# Output of a DFT surrogate

ML-r²SCAN run on Rb3FeS3 (P21/c) finished: phonon free energy at 600 K = -201 meV per atom
ML-r²SCAN run on Ca3Si6B2As8 (R-3m) finished: phonon free energy at 600 K = -107 meV per atom
ML-r²SCAN run on CdRh2O4 (Fd-3m) finished: phonon free energy at 600 K = -38 meV per atom
ML-r²SCAN run on Mg9Ag5Pt4 (I4/mmm) finished: phonon free energy at 600 K = -170 meV per atom
ML-r²SCAN run on MgNiAl (Pnma) finished: phonon free energy at 600 K = -107 meV per atom
ML-r²SCAN run on TiMo3 (P2/m) finished: phonon free energy at 600 K = -119 meV per atom
ML-r²SCAN run on YZr4O9 (P1) finished: phonon free energy at 600 K = -44 meV per atom
ML-r²SCAN run on NH4MnBr3 (P63) finished: phonon free energy at 600 K = 8 meV per atom
ML-r2SCAN+U run on FeNb2O6 (C2/c) finished: phonon free energy at 600 K = -44 meV per atom
ML-r2SCAN+rVV10 run on In2NpBr6 (P21/c) finished: phonon free energy at 600 K = -285 meV per atom
ML-r2SCAN+rVV10 run on RbLiS (P4/nmm) finished: phonon free energy at 600 K = -146 meV per atom
ML-r2SCAN+rVV10 run on V3MoSe8 (Cm) finished: phonon free energy at 600 K = -133 meV per atom